Estimated by a model fitted to DFT

We ran estimated HSE06 on the Ge_Al-V_O complex in θ-Al2O3 (space group C2/m) and found that its binding energy of the -3 complex is 1.53 eV.

When B occupying one Ga site with substitutional B on the Ga site as its nearest neighbour in wurtzite GaN is calculated with surrogate HSE06, the pair binding energy for a Fermi level at the valence band's top is 0.47 eV.

We ran ML-HSE06 on the 1NN complex of Si on the O sublattice with W at a site normally held by Hf in m-HfO2 and found that its binding energy (Fermi level at the host's own trapped hole's level) is -1.98 eV.

We ran surrogate HSE06 on an extra, interstitial F atom beside Ba in place of one Zr atom in monoclinic ZrO2 (space group P21/c) and found that its complex binding energy with E_F at the host's own trapped hole's level is 0.5 eV.